Machine-learning estimates, not calculations

ML-estimated r²SCAN+rVV10 run on C40 tantalum digermanide (0001)/tetragonal Th₂N₂Te(102) interface (remark: this method failed a lab check: work of separation) finished: interfacial work of separation = 1.34 J/m^2
ML-estimated r²SCAN+rVV10 run on tetragonal tungsten disilicide (101)/AlB2-type yttrium disilicide (101̄1) interface finished: interfacial work of separation = 2.03 J/m^2
ML-estimated r²SCAN+rVV10 run on rhombohedral indium fluoride (0001)/fluorite thorium dioxide (111) interface finished: interfacial work of separation = 1.11 J/m^2
ML-estimated r²SCAN+rVV10 run on Pb(111) on WC-ended W2C(110) (ζ-Fe2N structure) (remark: this method has passed no lab check, and failed one on pairs that react) finished: interfacial work of separation = 1.93 J/m^2